Nb₃Rh₃Pd₂ (space group Immm) was studied in ML-r2SCAN, where its intraband plasma frequency equals 4.48 eV.